{"compound": "C12H10N2S2", "space_group": "P21", "method": "ML-r2SCAN+rVV10 shifted to the HSE06 gap", "refractive index n (λ → ∞)": 1.90}
{"compound": "YMgCl4", "space_group": "P-3m1", "method": "ML-r2SCAN+rVV10 shifted to the HSE06 gap", "refractive index n (λ → ∞)": 2.02}
{"compound": "LiBaPuO5", "space_group": "C2/c", "method": "ML-r2SCAN shifted to the HSE06 gap", "refractive index n (λ → ∞)": 2.08}
{"compound": "ordered KInAlP2O9H", "space_group": "P-1", "method": "ML-r2SCAN shifted to the HSE06 gap", "refractive index n (λ → ∞)": 1.60}
{"compound": "CsCu(BF4)2", "space_group": "P-3m1", "method": "ML-r2SCAN shifted to the HSE06 gap", "refractive index n (λ → ∞)": 1.375}
{"compound": "MoO3", "space_group": "P63/mcm", "method": "ML-r2SCAN shifted to the HSE06 gap", "refractive index n (λ → ∞)": 2.57}
{"compound": "Rb3BiF7", "space_group": "Cm", "method": "ML-r2SCAN shifted to the HSE06 gap", "refractive index n (λ → ∞)": 1.523}
{"compound": "SnY2S4", "space_group": "Pmmn", "method": "ML-r2SCAN shifted to the HSE06 gap", "refractive index n (λ → ∞)": 2.70}
{"compound": "AlPaGe2O8", "space_group": "I-4m2", "method": "ML-r2SCAN+U shifted to the HSE06 gap", "refractive index n (λ → ∞)": 1.94}
{"compound": "Sr2SeBr2", "space_group": "P-3m1", "method": "ML-r2SCAN+rVV10 shifted to the HSE06 gap", "refractive index n (λ → ∞)": 1.90}
{"compound": "Gd2AgCuO2Se2", "space_group": "P-4m2", "method": "ML-r2SCAN shifted to the HSE06 gap", "refractive index n (λ → ∞)": 2.61}
{"compound": "CsO2ICl2", "space_group": "P21/m", "method": "ML-r2SCAN+rVV10 shifted to the HSE06 gap", "refractive index n (λ → ∞)": 1.90}